Task: estimate the ML-r²SCAN result for Sc2RhAu (P4/mmm).
Answer: formation enthalpy -0.94 eV atom⁻¹

Task: estimate the ML-r²SCAN result for amorphous SiO2/HfO2 with an oxide layer of 75% Ge and 25% Ac (remark: a learned potential made the glass; this method failed a lab check; the HfO2 is largely crystalline).
Answer: ΔVT -0.255 V